Estimates, from a fitted model

KPS3 shows an ML-estimated band gap of around 2.9 eV.
Just to confirm, the room-temperature ML-estimated c lattice parameter of YFe7.5Al4.5 (I4/mmm) is 0.77 nm.
A: KNb(GeO3)3 has an ML-estimated average volume per atom of 14.76 Å³/atom.
IIRC the ML-estimated volume per atom of Rb4Au2CuGe2O8 is around 18.8 Å³.